Task: estimate the ML-r2SCAN result for Zr₃Sc₅ (Pmm2, no. 25).
Answer: ρλ product along the least favorable axis 41 ×10⁻¹⁶ Ω m²

Q: What does ML-r2SCAN give for Sc10TiCr2Pd5Ru8 (Cmmm)?
A: The ρλ product along the least favorable axis is 28 ×10⁻¹⁶ Ω m².

Q: What does ML-r2SCAN give for As2TiGa (P4/mmm)?
A: The ρλ product along the least favorable axis is 13 ×10⁻¹⁶ Ω m².

Q: What does ML-r2SCAN give for ordered MgIn₁.₅Ga₀.₅ (Pmm2, no. 25)?
A: The ρλ product along the least favorable axis is 11 ×10⁻¹⁶ Ω m².

Task: estimate the ML-r2SCAN result for HfMgSc₂As₄ (P2/m, no. 10).
Answer: ρλ product along the least favorable axis 70 ×10⁻¹⁶ Ω m²

Q: What does ML-r2SCAN give for Au₅Bi₃ScZr (C2/c, no. 15)?
A: The ρλ product along the least favorable axis is 31 ×10⁻¹⁶ Ω m².

Task: estimate the ML-r2SCAN result for YPd3Sn2 (C2/m).
Answer: ρλ product along the least favorable axis 35 ×10⁻¹⁶ Ω m²

Task: estimate the ML-r2SCAN result for Pd₅SbAs (P4/mmm, no. 123).
Answer: ρλ product along the least favorable axis 12 ×10⁻¹⁶ Ω m²

Q: What does ML-r2SCAN give for Ni₂Y₂As (P4/mbm, no. 127)?
A: The ρλ product along the least favorable axis is 24 ×10⁻¹⁶ Ω m².

Q: What does ML-r2SCAN give for Ca₄SrBa₄ (I4/mmm, no. 139)?
A: The ρλ product along the least favorable axis is 47 ×10⁻¹⁶ Ω m².

Q: What does ML-r2SCAN give for AlCrFe₃ (C2/m, no. 12)?
A: The ρλ product along the least favorable axis is 26 ×10⁻¹⁶ Ω m².

Q: What does ML-r2SCAN give for ZnRh₃Sr₃ (C2/m, no. 12)?
A: The ρλ product along the least favorable axis is 52 ×10⁻¹⁶ Ω m².